Learned estimates of DFT results for known or invented materials (not simulated directly)

With ML-r2SCAN+rVV10, we obtain for the ML arsenene/zinc(10-10) interface a unrelaxed work of separation of 0.41 J/m².